Learned estimates of DFT results

[ML-DFT-r2SCAN] Pt₃In contact to Ge (110): interfacial energy σ = -0.24 J m⁻²
[ML-DFT-r2SCAN] Re on α-Ga2O3(0001): interfacial energy σ = 2.15 J m⁻²
[ML-DFT-r2SCAN] ZrN contact to AlGaSb₂ (001): interfacial energy σ = 1.29 J m⁻²
[ML-DFT-r2SCAN] PtIn₂ contact to SiGe (001): interfacial energy σ = 0.79 J m⁻²